Predictions of a model fitted to DFT (not simulated directly).

When Ag and Nb on each other's sites in silver niobium oxide (Ag7NbO6) (space group #146) (charge: 0) is calculated with ML-r2SCAN, the swap energy ΔE_swap for two nearby atoms is 2.41 eV.
When LaLuO3 (space group R3c) is calculated with ML-HSE06, the E_f is -3.60 eV/atom.
We ran ML-r2SCAN on palladium gold fluoride (PdAu3F9) (space group #107) and found that its E_f is -1.09 eV/atom.
When W on Nb's site in Bi3NbO8 (space group Pc) (in the growth that favours it most) is calculated with ML-r2SCAN+rVV10 with HSE06 band edges (remark: further charges may be stable), the energy of defect formation with the Fermi level at the gap centre is -0.48 eV.
We ran ML-r2SCAN+rVV10 with HSE06 band edges on monoclinic Ga2O3 (100) with a tetragonal BaWO4 (001) overlayer and found that its valence band offset of the film with respect to the substrate is -0.61 eV.
When the (116) surface of HfNb5C6 (space group I-4m2) is calculated with an ML model of the study of adsorption in HSE06+D4 (starting from r2SCAN's structures), the ΔE_ads of H (HSE06-D4) is -0.04 eV.
When neutral V_Ge in Ca5Ge2S (space group #63) (Ge-rich regime) is calculated with ML-r2SCAN+rVV10, the defect formation energy is 2.67 eV.
When C4H16N2O10 (space group #2) is calculated with ML-r2SCAN, the incompressibility is 25.2 GPa.
When radium cadmium neptunium oxide (Ra2CdNpO6) (space group #225) is calculated with ML-r2SCAN+rVV10 (remark: without LO-TO splitting), the highest optical phonon frequency at Γ is 717 1/cm.
We ran ML-r2SCAN, from the Fermi surface on calcium manganese rhodium silicide (CaMnRhSi2) (space group #119) and found that its average unscreened plasma frequency is 3.31 eV.
We ran ML-r2SCAN on the (201) face of LaSc11Si2Te10 (space group #10) and found that its work function Φ is 3.39 eV.
When the (110) face of actinium magnesium silicide (AcMgSi) (space group #139) is calculated with an ML model of the study of adsorption in HSE06+D4 (starting from r2SCAN's structures), the ΔE_ads of H (HSE06-D4) is -0.68 eV.